ML-r2SCAN gives monoclinic AgC₂N₂H₄S (C2) a highest longitudinal-optic mode frequency at the Brillouin zone centre of 3445 cm-1.

ML-r2SCAN+U gives tetragonal CoCeScO₄ (P4₁22) a highest longitudinal-optic mode frequency at the Brillouin zone centre of 656 cm-1.

ML-r2SCAN gives rhombohedral Ra₄Nb₂WO₁₂ (R3m) a highest longitudinal-optic mode frequency at the Brillouin zone centre of 871 cm-1.

ML-r2SCAN predicts that KNa7La7InS16 (P1) has a highest longitudinal-optic mode frequency at the Brillouin zone centre of 315 cm-1.

ML-r2SCAN gives tetragonal Pb₂TcO₄ (P4₂/mbc) a highest longitudinal-optic mode frequency at the Brillouin zone centre of 676 cm-1.

ML-r2SCAN+rVV10 gives CuSbS4 (C2/c) a highest longitudinal-optic mode frequency at the Brillouin zone centre of 436 cm-1.

ML-r2SCAN+rVV10 gives monoclinic RbYGeS₄ (P2₁/m) a highest longitudinal-optic mode frequency at the Brillouin zone centre of 444 cm-1.

ML-r2SCAN gives monoclinic SrAlGeSb₃O₁₂ (C2/m) a highest longitudinal-optic mode frequency at the Brillouin zone centre of 846 cm-1.

ML-r2SCAN+rVV10 predicts that monoclinic PdSiSeS₂ (C2/m) has a highest longitudinal-optic mode frequency at the Brillouin zone centre of 572 cm-1.

ML-r2SCAN predicts that triclinic anhydrous potassium alum (KAl(SO₄)₂) (P1̄) has a highest longitudinal-optic mode frequency at the Brillouin zone centre of 1307 cm-1.

ML-r2SCAN gives monoclinic Ca₈Y₇ScCu₈Se₂₄ (P2₁/m) a highest longitudinal-optic mode frequency at the Brillouin zone centre of 266 cm-1.

ML-r2SCAN gives monoclinic Sr₂GeO₂S₂ (C2/m) a highest longitudinal-optic mode frequency at the Brillouin zone centre of 766 cm-1.

ML-r2SCAN predicts that tetragonal GaLaP₂ (P4̄m2) has a highest longitudinal-optic mode frequency at the Brillouin zone centre of 349 cm-1.

ML-r2SCAN+rVV10 predicts that orthorhombic BaCdMnTe₃ (Cmcm) has a highest longitudinal-optic mode frequency at the Brillouin zone centre of 192 cm-1.

ML-r2SCAN gives hexagonal Dy₃IrGaSe₇ (P6₃) a highest longitudinal-optic mode frequency at the Brillouin zone centre of 272 cm-1.

ML-r2SCAN predicts that orthorhombic SeH₄ (Fdd2) has a highest longitudinal-optic mode frequency at the Brillouin zone centre of 2923 cm-1.